Neural-network predictions.

ML-r2SCAN+rVV10 predicts that cubic SrCl₂(111) on cubic MgRh₂O₄(111) has a minimum distance across the interface d_min of 2.29 Å. ML-r2SCAN+rVV10 gives cubic ZrN(100) on hexagonal LaGa₂(101̄2) a minimum distance across the interface d_min of 2.42 Å. ML-r2SCAN+rVV10 gives tetragonal Ba₂ZrO₄(001) on orthorhombic Si₂N₂O(100) a minimum distance across the interface d_min of 1.89 Å. ML-r2SCAN+rVV10 predicts that Fm-3m CrN(100) on P63/mmc Ru(10-10) has a minimum distance across the interface d_min of 2.06 Å. ML-r2SCAN+rVV10 predicts that P-3m1 ZrSe2(0001) on R-3m CuGaO2(01-12) has a minimum distance across the interface d_min of 2.89 Å. ML-r2SCAN+rVV10 predicts that I-42d AgAlTe2(110) on P4/mmm MnIr(110) has a minimum distance across the interface d_min of 2.46 Å. ML-r2SCAN+rVV10 gives cubic GaAs(110) on SnF₂(011) [P2₁2₁2₁] a minimum distance across the interface d_min of 1.96 Å. ML-r2SCAN+rVV10 predicts that hexagonal Ti(0001) on rhombohedral NdAlO₃(0001), coincidence cell 4 has a minimum distance across the interface d_min of 1.99 Å.